{"compound": "Ba2ZrO4", "space_group": "I4/mmm", "system": "Sr on Zr's site", "method": "an ML model of the study of a defect (r2SCAN, against HSE06's band edges, with one trapped carrier's self-interaction removed)", "remark": "further charges may be stable", "formation energy of the defect with the Fermi level at mid-gap, under growth conditions that favour it [eV]": 1.2}
{"compound": "Mo7NbBa24O48", "space_group": "P1", "system": "Mo-on-Ba antisite defect (MoBa), in the growth that favours it most", "method": "ML-r2SCAN with HSE06 band edges", "remark": "further charges may be stable", "defect formation energy at mid-gap [eV]": -0.4}
{"compound": "Cd4SeS3", "space_group": "Pmn21", "system": "N in an interstitial position (N_i)", "method": "an ML model of the study of a defect (r2SCAN, against HSE06's band edges)", "remark": "further charges may be stable", "formation energy of the defect with the Fermi level at mid-gap, under growth conditions that favour it [eV]": 4.2}
{"compound": "thortveitite-type indium disilicate", "system": "Al incorporated on the Si sublattice (AlSi), in the growth that favours it most", "method": "ML-r2SCAN with HSE06 band edges", "remark": "further charges may be stable", "defect formation energy at mid-gap [eV]": 1.2}
{"compound": "silica (SiO2)", "space_group": "Ibam", "system": "Al incorporated on the Si sublattice (AlSi)", "method": "an ML model of the study of a defect (r2SCAN, against HSE06's band edges)", "remark": "further charges may be stable", "formation energy of the defect with the Fermi level at mid-gap, under growth conditions that favour it [eV]": 0.4}
{"compound": "SrMgF4", "space_group": "I41/a", "system": "Sr on Mg's site, in the growth that favours it most", "method": "ML-r2SCAN with HSE06 band edges", "remark": "further charges may be stable", "defect formation energy at mid-gap [eV]": 0.7}
{"compound": "Cu4Si4As4SeS3", "space_group": "Cm", "system": "Ag in an interstitial position (Ag_i)", "method": "an ML model of the study of a defect (r2SCAN, against HSE06's band edges)", "remark": "further charges may be stable", "formation energy of the defect with the Fermi level at mid-gap, under growth conditions that favour it [eV]": 1.9}
{"compound": "Bi3V3Al10O24", "space_group": "P63/m", "system": "native Bi interstitial (Bi_i), in the growth that favours it most", "method": "ML-r2SCAN with HSE06 band edges", "remark": "further charges may be stable", "defect formation energy at mid-gap [eV]": 5.8}
{"compound": "Al2CdAs2Te", "space_group": "Cmc21", "system": "O incorporated on the As sublattice (OAs), in the growth that favours it most", "method": "ML-r2SCAN+rVV10 with HSE06 band edges", "remark": "further charges may be stable", "defect formation energy at mid-gap [eV]": 2.5}
{"compound": "ZnLi2GeTe4", "space_group": "I-42m", "system": "Al incorporated on the Zn sublattice (AlZn), in the growth that favours it most", "method": "ML-r2SCAN with HSE06 band edges", "remark": "further charges may be stable", "defect formation energy at mid-gap [eV]": 0.1}
{"compound": "BiAl2Sb", "space_group": "I-42d", "system": "Fe incorporated on the Al sublattice (FeAl), in the growth that favours it most", "method": "ML-r2SCAN+rVV10 with HSE06 band edges", "remark": "further charges may be stable", "defect formation energy at mid-gap [eV]": 2.2}
{"compound": "ZnMg2S3", "space_group": "Cc", "system": "N incorporated on the S sublattice (NS), in the growth that favours it most", "method": "ML-r2SCAN with HSE06 band edges", "remark": "further charges may be stable", "defect formation energy at mid-gap [eV]": 1.8}